ML-r²SCAN with HSE06 band edges gives copper disulfide on top of cadmium sulfide (0001) (remark: this method failed a lab check) a φBn of 0.55 eV. ML-r2SCAN gives MgRb2B4P4H20 in I4_1/a a bulk modulus B0 of 11.2 GPa. an ML model of a learned potential gives amorphous Si60Tb29La11 oxynitride with 18% N a dens. of 4.23 g/cm³. ML-r²SCAN+rVV10 predicts that Nb(110) on V-ended V3Si(001) (A15 structure) (remark: this method failed a lab check) has a work of separation (WoS) of 4.42 J m⁻². ML-r²SCAN+U and HSE06 gives Os2NiO6 in R3 a high-frequency dielectric constant of 12.2. ML-r²SCAN+rVV10 with HSE06 band edges gives P63/mmc MnBi(10-10) on C2/c Ta2O5(100) (remark: this method failed a lab check) a φBn of 0.38 eV. ML-r2SCAN predicts that the Zn2Tb2Te3 (131) surface in Cmcm has a vacuum work function of 3.49 eV. ML-r2SCAN gives the (0001) surface of CaScAu2Al2 in P-6m2 a surface energy per unit area of 1.02 J m⁻².